Surrogate-model predictions for possibly hypothetical materials (not calculations)

trigonal HgMnTe3O12 (P3m1, trigonal)
functional: ML-r²SCAN+U and HSE06
high-frequency dielectric constant ε_∞: 4.22

hexagonal KCr3Te3 (P63/m, hexagonal)
functional: ML-r²SCAN and r²SCAN+rVV10
high-frequency dielectric constant ε_∞: 9.5

orthorhombic Mg6Ge2Si (Immm, orthorhombic)
functional: ML-r²SCAN
clamped-ion permittivity ε_∞ computed with the r2SCAN functional: 13.2

monoclinic Na4PbSi2S6 (C2, monoclinic)
functional: ML-r²SCAN
clamped-ion permittivity ε_∞ computed with the r2SCAN functional: 4.76

rhombohedral Mg3Fe2(SeO3)6 (R-3c, rhombohedral)
functional: ML-r²SCAN+U and HSE06
high-frequency dielectric constant ε_∞: 3.54

monoclinic CuMoO4 (C2/c, monoclinic)
functional: ML-HSE06
high-frequency dielectric constant ε_∞: 4.06

CsK2BO3 (Pmmn)
functional: ML-r²SCAN
high-frequency dielectric constant ε_∞: 2.62

orthorhombic BiNi2O2(PO4) (Pnma, orthorhombic)
functional: ML-r²SCAN
high-frequency dielectric constant ε_∞: 4.35

triclinic Ca5Cr2N7 (P-1, triclinic)
functional: ML-r²SCAN
high-frequency dielectric constant ε_∞: 5.94

trigonal Sm2Gd2SBr2O4 (P-3m1, trigonal)
functional: ML-r²SCAN
high-frequency dielectric constant ε_∞: 4.40

Ca2HgSe3 (Pbam)
functional: ML-r²SCAN and r²SCAN+rVV10
high-frequency dielectric constant ε_∞: 6.76

monoclinic Mg2AlPSe2 (P2, monoclinic)
functional: ML-r²SCAN
clamped-ion permittivity ε_∞ computed with the r2SCAN functional: 5.07

Er2SiO4S (Pc)
functional: ML-r²SCAN
high-frequency dielectric constant ε_∞: 4.26

monoclinic BaMg3Cu4H16O16 (C2, monoclinic)
functional: ML-r²SCAN+U and HSE06
high-frequency dielectric constant ε_∞: 2.84

orthorhombic Mn2HF3 (C222, orthorhombic)
functional: ML-HSE06, on the structure from r²SCAN+U
high-frequency dielectric constant ε_∞: 2.55

triclinic CsAg3F6 (P1, triclinic)
functional: ML-r²SCAN and HSE06
high-frequency dielectric constant ε_∞: 4.11